Estimates from a network trained on simulations for possibly hypothetical materials (not calculations):

Crystal, Functional, Remark, Metal gate effective work function [eV]
Mg3Sr gate electrode on a-ZrO2, ML-r²SCAN, a learned potential made the glass; this method failed a lab check, 3.5